These calculated values have been blurred a little, so none is exact

ferroelectric orthorhombic hafnia, Al<sub>Hf</sub>–Zr<sub>Hf</sub> by approximate HSE06 (remark: the host may rearrange around Al_Hf–Zr_Hf(+2)) -> (+/2+) level relative to the valence band maximum -0.25 eV
monoclinic ordered Hf<sub>0.5</sub>Zr<sub>0.5</sub>O<sub>2</sub> in Pc, No. 7, La<sub>Zr</sub>–N<sub>O</sub>, chemically ordered alloy by approximate HSE06 -> E<sub>bind</sub> (positive = bound) for La<sub>Zr</sub><sup>-</sup> + N<sub>O</sub><sup>+</sup> ⇌ (La<sub>Zr</sub>-N<sub>O</sub>)<sup>0</sup> 0.47 eV
rhombohedral LaAlO3 in R-3c, F on O's site next to N on O's site by approximate HSE06 -> E<sub>bind</sub> (positive = bound) for E<sub>F</sub> at the CBM 0.23 eV
diamond cubic silicon in Fd-3m, No. 227, S<sub>Si</sub>–Zn<sub>Si</sub> by approximate HSE06 -> E<sub>bind</sub> (positive = bound) for S<sub>Si</sub><sup>+</sup> + Zn<sub>Si</sub><sup>-</sup> ⇌ (S<sub>Si</sub>-Zn<sub>Si</sub>)<sup>0</sup> 2.81 eV
4H-silicon carbide in P6<sub>3</sub>mc, No. 186, F<sub>C</sub>–P<sub>C</sub> by approximate HSE06 (remark: F_C–P_C(+4) may not be converged) -> E<sub>bind</sub> (positive = bound) for F<sub>C</sub><sup>3+</sup> + P<sub>C</sub><sup>+</sup> ⇌ (F<sub>C</sub>-P<sub>C</sub>)<sup>4+</sup> -0.86 eV
monoclinic zirconium dioxide, Ge<sub>Zr</sub>–Ti<sub>Zr</sub> by approximate HSE06 -> E<sub>bind</sub> (positive = bound) for Ge<sub>Zr</sub><sup>2-</sup> + Ti<sub>Zr</sub><sup>-</sup> ⇌ (Ge<sub>Zr</sub>-Ti<sub>Zr</sub>)<sup>3-</sup> 0.04 eV
corundum aluminum oxide, Cu interstitial migration, q = +2, unpaired electrons: 1 by approximate HSE06 -> migration barrier for 3D diffusion 1.85 eV
zinc-blende cadmium telluride, Co interstitial migration, q = +2, unpaired electrons: 3 by approximate r2SCAN -> migration barrier for 3D diffusion 0.69 eV